Q: What does ML-r2SCAN+rVV10 give for the (1 0 2) face of tetragonal ordered MgTe0.5Se0.5 (space group I-42d) (from the bulk band edges)?
A: The ionization potential is 6.2 eV.

Q: What does ML-r2SCAN+rVV10 with HSE06 band edges give for monolayer WSSe (Se side down) on Al(110) (remark: this method failed a lab check)?
A: The Schottky barrier to the conduction band is 0.7 eV.

Q: What does ML-HSE06 give for I on the Se site in monoclinic ordered SiSe0.5S1.5 (space group Cm) (remark: further charges may be stable)?
A: The charge-state transition level (+1/0) referenced to the VBM is 1.9 eV.

Q: What does ML-r2SCAN+rVV10 give for monoclinic Cd2Cs4GeSiTe8 (space group Cc)?
A: The heat of formation is -0.7 eV/atom.

Q: What does ML-DD-RSH-CAM give for S vacancy in SrPdS2 (space group Cmcm) (remark: further charges may be stable)?
A: The charge-state transition level (+1/0) referenced to the VBM is 1.0 eV.

Q: What does ML-HSE06 give for tetragonal GaIn4Mg3S12Y (space group P4122)?
A: The estimated Eg is 2.1 eV.

Task: estimate the ML-r2SCAN result for orthorhombic Hf6Mg5O25Zr4 (space group Cmc21) (remark: without LO-TO splitting).
Answer: top zone-centre optical mode 794 cm^-1

Q: What does ML-r2SCAN, quasi-harmonic to first order give for orthorhombic RuY2 (space group P21212)?
A: The direction-averaged linear expansion coefficient αL(300 K) computed with the r2SCAN functional is 9 ppm/°C.

Q: What does ML-r2SCAN give for orthorhombic ordered Ca0.5Ba0.5O (space group Pmn21)?
A: The CBM effective mass is 0.7 m0.

Q: What does ML-r2SCAN+rVV10 with HSE06 band edges give for the calcium (001)/layered boron nitride-type boron nitride (0001) interface?
A: The Schottky barrier to the conduction band is 1.4 eV.

Q: What does ML-r2SCAN+rVV10 give for monolayer α-In2Se3 (tetrahedral In down) on Nb(110)?
A: The unrelaxed work of adhesion is 5.5 J/m^2.

Q: What does ML-r2SCAN+rVV10 give for Im-3m Na(110) on P63/mmc BN(0001), fit 2 (remark: this method failed a lab check)?
A: The ideal work of separation (W_sep) is 0.2 J/m^2.

Q: What does ML-HSE06 give for tetragonal InTa3 (space group P4/nmm)?
A: The estimated Eg is 0.0 eV.

Q: What does ML-r2SCAN+rVV10 with HSE06 band edges give for a tetragonal titanium aluminide (101)/cubic thallium bromide (110) Schottky contact (remark: this method failed a lab check)?
A: The Schottky barrier to the conduction band is -0.2 eV.

Q: What does ML-r2SCAN give for a-SiO2/a-HfO2 (oxide layer: 75% Ca + 25% Ga) (remark: a learned potential made the glass; this method failed a lab check; the HfO2 is largely crystalline)?
A: The ΔVT is -0.66 V.

Q: What does ML-r2SCAN+rVV10 give for Fm-3m HoTe(100) on I4/mmm Y2BiO2(001) (remark: this method failed a lab check)?
A: The ideal work of separation (W_sep) is 1.7 J/m^2.

Task: estimate the ML-r2SCAN result for the (Co_Ti + Ti_Co) defect complex in rhombohedral C2Co6Hf3Ti3 (space group R-3m) (charge: 0).
Answer: formation energy of a pair of neighbouring anti-site defects 1.6 eV

Q: What does ML-r2SCAN with HSE06 band edges give for boron phosphide (001) contacted by YGa2 (remark: this method failed a lab check)?
A: The Schottky barrier to the conduction band is 0.9 eV.

Task: estimate the ML-r2SCAN+rVV10 with HSE06 band edges result for P6/mmm YSi2(10-10) on Fd-3m Ag2MoO4(111) (remark: this method failed a lab check).
Answer: Schottky barrier to the conduction band 1.6 eV

Task: estimate the ML-r2SCAN result for an iron monoantimonide electrode on a-HfSiO4, with 7 interfacial O atoms per nm² (remark: a learned potential made the glass; this method failed a lab check).
Answer: metal gate effective work function 5.3 eV

Task: estimate the ML-r2SCAN0 result for rhombohedral Ba3O32Sr9V8 (space group R3m) (remark: without LO-TO splitting).
Answer: top zone-centre optical mode 950 cm^-1

Q: What does ML-r2SCAN+rVV10 with HSE06 band edges give for Pnma Ca2Si(001) on P42/m PdS(001)?
A: The valence band offset of Ca2Si with respect to PdS is 0.9 eV.

Task: estimate the ML-r2SCAN+rVV10 result for triclinic OSb2Se2 (space group P-1) (at 300 kelvin).
Answer: monoisotopic lattice thermal conductivity 1.7 W m-1 K-1

Q: What does ML-r2SCAN+rVV10 give for SrAgScS3 (space group Cmcm) (remark: without LO-TO splitting)?
A: The top zone-centre optical mode is 319 cm^-1.